Estimated by a model fitted to DFT

crystal	theory	remark	interfacial work of separation [J m-2]
V2C(110) on top of MoP2(010)	ML-predicted r²SCAN+rVV10	-	4.55
Gd2BiO2(001) on top of ThO2(110)	ML-predicted r²SCAN+rVV10	this method failed a lab check: work of separation	1.97
I4/mmm Sr2TiO4(001) on P4/nmm BaHBr(001)	ML-predicted r²SCAN+rVV10	-	0.27
P6/mmm YB2(10-11) on Fm-3m LaH2(111)	ML-predicted r²SCAN+rVV10	-	1.57